crystal; space group; method; remark; result
melt-quenched amorphous 49.1ZnO-31.1BaO-14.4In₂O₃-5.4La₂O₃ (mol%); -; ML-DFT-r2SCAN; a learned potential made the glass; dielectric constant κ (static) 15.1
melt-quenched amorphous P₈Te₈Se₈₄; -; ML-r2SCAN+rVV10; a learned potential made the glass; energy of formation from the elements 0.09 eV atom⁻¹
La₆P₂N(001) surface; P2₁/c, no. 14; ML-DFT-r2SCAN; -; electron work function 2.57 eV
melt-quenched amorphous 83.6HfO₂·10.6TiO₂·5.8Al₂O₃; -; ML-r2SCAN+rVV10; a learned potential made the glass; mass density 8.47 g/cm3
Mn3Si on GaN(000-1); -; ML-r2SCAN with HSE06 band edges; this method failed a lab check; ΦBn 0.60 eV
Na2NbIO7; Imma; ML-DD-r2SCANH; -; estimated energy band gap 4.60 eV
amorphous Zr66Bi17Cu11Hf6 oxide; -; ML-r2SCAN+rVV10; a learned potential made the glass; modulus of elasticity in tension 114 GPa
SnGeSi2; Pna21; ML-DFT-r2SCAN; -; shear modulus 51 GPa